Formula; Method; Remark; Result
P6̄2m CaP(101̄0)/P4/nmm PrOI(001) heterostructure; ML-r²SCAN+rVV10 with HSE06 band edges; 4f levels left out; valence band offset (CaP relative to PrOI) 3.35 eV
Fm3̄m GeTe(110)/R3̄m KSmS₂(0001) heterostructure; ML-r²SCAN+rVV10 with HSE06 band edges; 4f levels left out; valence band offset (GeTe relative to KSmS₂) -0.01 eV
R3c BiAlO₃(112̄0)/F4̄3m BeSe(110) heterostructure; ML-r²SCAN+rVV10 with HSE06 band edges; -; valence band offset (BiAlO₃ relative to BeSe) -2.31 eV
I4/mmm Na₂HgO₂(001)/F4̄3m GaSb(111)A heterostructure, fit 3; ML-r²SCAN+rVV10 with HSE06 band edges; -; valence band offset (Na₂HgO₂ relative to GaSb) -1.98 eV
P3121 Te(10-10) on Pmc21 InGaN2(010) [wurtzite (10-10)]; ML-r²SCAN+rVV10 with HSE06 band edges; -; valence band offset (Te relative to InGaN₂) 1.39 eV
Pnma Ca₃AsN(110)/P2₁/c TaON(100) heterostructure; ML-r²SCAN+rVV10 with HSE06 band edges; -; valence band offset (Ca₃AsN relative to TaON) 2.72 eV
Pm3̄m KTaO₃(110)/Pm3̄m Ca₃BiN(110) heterostructure; ML-r²SCAN+rVV10 with HSE06 band edges; -; valence band offset (KTaO₃ relative to Ca₃BiN) -4.23 eV
Ibam SiS₂(010)/I4₁22 CdAs₂(110) heterostructure; ML-r²SCAN+rVV10 with HSE06 band edges; -; valence band offset (SiS₂ relative to CdAs₂) -2.65 eV
P2/c GdTaO4(001) on R-3m CdCl2(0001); ML-r²SCAN+rVV10 with HSE06 band edges; 4f levels left out; valence band offset (GdTaO₄ relative to CdCl₂) 0.54 eV
Pbcn MgTe2O5(001) on Pnma GeS(001); ML-r²SCAN+rVV10 with HSE06 band edges; -; valence band offset (MgTe₂O₅ relative to GeS) -0.45 eV
P-3m1 BaMg2Sb2(0001) on C2/m MgMoO4(010); ML-r²SCAN+rVV10 with HSE06 band edges; -; valence band offset (BaMg₂Sb₂ relative to MgMoO₄) 4.28 eV
P41212 TeO2(100) on P-4m2 InGaAs2(001) [zincblende (100)]; ML-r²SCAN+rVV10 with HSE06 band edges; -; valence band offset (TeO₂ relative to InGaAs₂) -2.40 eV
Fd3̄m Si(110)/Immm CsS(011) heterostructure; ML-r²SCAN+rVV10 with HSE06 band edges; -; valence band offset (Si relative to CsS) 0.30 eV
I4/mmm Sr4As2O(001) on Fd-3m Si(100); ML-r²SCAN+rVV10 with HSE06 band edges; -; valence band offset (Sr₄As₂O relative to Si) -0.61 eV
P4mm BaTiO₃(100)/Fm3̄m PbSe(100) heterostructure; ML-r²SCAN+rVV10 with HSE06 band edges; -; valence band offset (BaTiO₃ relative to PbSe) -2.76 eV
I41/amd BaCu2O2(001) on Fm-3m CaS(100); ML-r²SCAN+rVV10 with HSE06 band edges; -; valence band offset (BaCu₂O₂ relative to CaS) 0.19 eV